# Approximate values from a learned model

When InGeTe₂ (R-3m) is calculated with ML-DFT-r2SCAN, the modulus of rigidity (G) is 22.1 GPa. When Sn₃Ga₈Te₁₇ (Cmce) is calculated with ML-r²SCAN and r²SCAN+rVV10, the static dielectric constant κ is 17.7. When a (310)-oriented PdNi₆Sc₁₂ surface (Im-3) is calculated with ML-DFT-r2SCAN, the surface energy γ is 1.49 J/m². When glassy Si₂₁.₇Al₁₉.₆Zr₂.₂O₁₅.₃N₄₁.₃ is calculated with ML-r²SCAN+rVV10 (remark: a learned potential made the glass), the energy of formation ΔE_f is -1.70 eV/atom. We ran ML-r²SCAN+rVV10 on a (10-2)-oriented TlKSe surface (P2₁/m) and found that its IP is 3.67 eV. We ran ML-r²SCAN, over all directions on Bi2In4O9 (P21/m) and found that its conduction-band effective mass is 0.76 m_e. When AsSe₃ (P-42₁m) is calculated with ML-DFT-r2SCAN, the average LTC at 300 K excluding isotope scattering, from r2SCAN Boltzmann transport calculations is 0.76 W/m·K. We ran ML-DFT-HSE06 on MgSbIrS2 (P213) and found that its high-frequency relative permittivity is 10.1. When Nb₂F₁₃ (P-1) is calculated with ML-r²SCAN+rVV10, the predicted electronic band gap is 1.19 eV. We ran ML-DFT-r2SCAN on a (114)-oriented ZnCu₂SiTe₄ surface (I-42m) and found that its surface energy γ is 0.43 J/m². When the (311) surface of LuO (Fm-3m) is calculated with ML-DFT-r2SCAN, the surface energy γ is 1.13 J/m². We ran ML-r²SCAN+rVV10 with HSE06 band edges on Cc Cu2GeS3(010) on F-43m SiC(110) and found that its band offset VBM(Cu₂GeS₃) − VBM(SiC) is 1.20 eV. When CaBa₈B₆N₁₂ (Pm-3m) is calculated with ML-DFT-r2SCAN, the modulus of rigidity (G) is 29.4 GPa. When La2Gd3YO6 (P2/c) is calculated with ML-r²SCAN+U, the plasma energy is 2.79 eV. We ran ML-r²SCAN+D3 on glassy arsenic-selenium (13 at.% As and 87 at.% Se) (remark: a learned potential made the glass) and found that its predicted bandgap without tail states is 1.61 eV. When the As(0001)–single-layer Sb₂Te₃ interface is calculated with ML-r²SCAN+rVV10, the unrelaxed separation energy per unit area is 0.29 J/m².